Estimates, from a fitted model

Columns: ML-estimated elastic constant c13 [gigapascals]; ML-estimated melting point [kelvins]; ML-estimated Debye temperature [K]; ML-estimated modulus of rigidity [GPa]; ML-estimated formation enthalpy [eV per atom]
Ni0.94Rh0.06 160 1700 455 83 -0.01
AlO 66 1900 656 66 -2.8
F5LiNi2 59 1300 489 41.9 -2.5
AlAu2 111 1100 211 35.8 -0.34
barium monochloride 14.6 1300 185 15.1 -2.3
Se0.88Te0.12 21.1 550 159 12.0 -0.01